ML-PBEsol gives Ge4Mn4N (space group R-3m) a maximum local magnetic moment of 1.61 Bohr magnetons.

ML-r2SCAN+rVV10 predicts that ClCuHO (space group P-1) has a maximum local magnetic moment of 0.64 Bohr magnetons.

ML-r²SCAN gives YCu11Si (space group P4/nmm) a maximum local magnetic moment of 0.164 Bohr magnetons.

ML-r²SCAN gives Gd2Sn7Se6S8 (space group P63/mmc) a maximum local magnetic moment of 7.3 Bohr magnetons.